Estimated by a model fitted to DFT

Compound; Theory; Remark; Work of separation [J/m²]
Fe(100)/ZrRh3(110); surrogate r2SCAN+rVV10; -; 4.36
K(110)/LaRh2(110); surrogate r2SCAN+rVV10; -; 0.94
Ag(111)/YZn(100); surrogate r2SCAN+rVV10; -; 2.39
Fm-3m CeO2(110) on I4/mmm Ba2ZrO4(001); surrogate r2SCAN+rVV10; -; 0.86
Gd2BiO2(101)/ZrB2(10-11); surrogate r2SCAN+rVV10; -; 1.6
MnIr(110)/K2O(110); surrogate r2SCAN+rVV10; this method failed a lab check: work of separation; 1.59
AgAlS2(101)/GaAs(100); surrogate r2SCAN+rVV10; -; 0.99
α-W(110)/ferroelectric orthorhombic HfO2(100); surrogate r2SCAN+rVV10; this method failed a lab check: work of separation; 2.18